- CdVO3F in P2_1/m, monoclinic: ML-r2SCAN electron effective mass 6 m_e
- LaRh2 deposited on AlAs(001): ML-r2SCAN interface energy 0.0 J/m²